compound & space group & functional & result \\
\hline
AgGa5Ti8 & I-4 & ML-r²SCAN & cohesive energy (E_coh) 4.25 eV per atom \\
AuNi2Zn9 & P4/mmm & ML-r²SCAN & C_abs/V of a small sphere in water (400–700 nm) 14.8 μm²/μm³ \\
Ba2Ir3O12Ti & R-3m & ML-r²SCAN & Young's modulus 167 GPa \\
BiMg3Pt & P21/m & ML-r²SCAN & visible light transmission (VLT) through a 10 nm film 21.3 % \\